# ML estimates for known or invented materials

Calculations on amorphous Ga42In42Sn16 oxide with ML-r2SCAN+rVV10 (remark: a learned potential made the glass) yield a Young's modulus of 116 GPa.
Calculations on SnCa$_3$ (P6$_3$/m) with ML-DFT (r2SCAN) yield a predicted energy gap of 0.00 eV.
Calculations on Nb(110) on LaPO4(010) (monazite structure) with ML-r2SCAN+rVV10 with HSE06 band edges yield a Schottky barrier Φ$_n$ of 2.78 eV.
Calculations on HfW$_2$ on GaAs(110) with ML-DFT (r2SCAN) yield an interfacial energy γ of 0.63 J m⁻².
With ML-DFT (r2SCAN), we obtain for ScB$_2$ on Si(110), with interfacial Ca an interfacial energy γ of 0.86 J m⁻².
Calculations on amorphous Si-Al-O-N (cation ratio Si:Al = 58:42, N/(N+O) = 0.4) with ML-DFT (r2SCAN) (remark: a learned potential made the glass) yield a formation energy E$_f$ of -2.17 eV/atom.
With ML-DFT (r2SCAN), we obtain for TaMn3C (Pm-3m) a compression modulus of 231 GPa.
Calculations on Pd2Si on 6H-SiC(0001) with ML-DFT (r2SCAN) yield an interfacial energy γ of 1.85 J m⁻².
Calculations on monolayer HfS2 on Sn(100) with ML-r2SCAN+rVV10 yield an unrelaxed separation energy per unit area of 0.40 J m⁻².
Calculations on Ti6InN6 (Pm-3m) with ML-DFT (r2SCAN) yield an intraband plasma energy at the r2SCAN level of 4.90 eV.
With ML-GW (G0W0@r2SCAN), we obtain for Sn$_4$Ti$_2$Pa$_2$O$_{13}$ (P1) a predicted energy gap of 3.10 eV.
With ML-DFT (r2SCAN), we obtain for amorphous Fe–Co–Zr–B (61 at.% Fe, 19 at.% Co, 10 at.% Zr and 10 at.% B) (remark: a learned potential made the glass; the modulus is about 15% above a fully relaxed glass's) a Young's modulus of 142 GPa.